Rough figures, taken from calculations and perturbed at random

Compound, Space group, System, Method, Remark, Result
aluminum nitride, -, Be–Ti defect pair (Be_Al–Ti_Al), approximate HSE06, -, transition level above valence band (+1/0) 0.48 eV
rutile germania, -, "Ag hopping between interstitial positions, q=+1", approximate HSE06, -, migration barrier (along [0 0 1]) 0.21 eV
corundum (aluminum oxide), -, C–Zr defect pair (C_O–Zr_Al), approximate HSE06, C_O–Zr_Al(-3) has rearranged away from the named sites; the host may rearrange around C_O–Zr_Al(-3), binding energy (positive if they attract) (Fermi level at the conduction band's bottom) 0.18 eV
ferroelectric orthorhombic hafnia, -, Al–F defect pair (Al_Hf–F_O), approximate HSE06, -, transition level above valence band (+1/0) 0.8 eV
β-gallium(III) oxide, -, C–C defect pair (C_O–C_O), approximate HSE06, -, transition level above valence band (+2/+1) 3.09 eV
rutile tin dioxide, -, "La hopping between interstitial positions, q=+3", approximate r²SCAN, "The lowest form's or the saddle's largest moves, in the smaller cell and then in HSE06, add up to over 0.8 Å, so HSE06's value is less sure", migration barrier (in all three dimensions) 2.14 eV
monoclinic zirconium dioxide, P2_1/c, Mg–Ti defect pair (Mg_Zr–Ti_Zr), approximate HSE06, -, binding energy (positive if they attract) (Fermi level at mid-gap) 0.39 eV
α-quartz silica, -, "vacancy-mediated C diffusion on the O sublattice, q=-2", approximate r²SCAN, "The r2SCAN search in the smaller supercell gave a path whose top lies 0.4 eV above this path's highest saddle in that same cell; In r2SCAN a form with the empty site further from the guest, or the host further rearranged, lies up to 0.8 eV below the lowest compact form; The r2SCAN search in 72 sites also met a path whose top is at only about 4.2 eV; The lowest form's or the saddle's largest moves, in the smaller cell and then in HSE06, add up to over 0.8 Å, so HSE06's value is less sure", migration barrier (along [0 0 1]) 4.51 eV
cadmium telluride, -, "F hopping between interstitial positions, q=-1", approximate r²SCAN, -, migration barrier (in all three dimensions) 0.88 eV
silicon, -, Al–Zn defect pair (Al_Si–Zn_Si), approximate HSE06, -, binding energy (positive if they attract) (Fermi level at the valence band's top) 1.1 eV
germanium, -, Bi–vacancy defect pair (Bi_Ge–V_Ge), approximate HSE06, -, binding energy (positive if they attract) (Bi_Ge(+1) + v_Ge(-1) → Bi_Ge–v_Ge(0)) 1.13 eV
3C-SiC, F-43m, B on Si's site next to C on Si's site, approximate HSE06, -, binding energy (positive if they attract) (Fermi level at mid-gap) 0.14 eV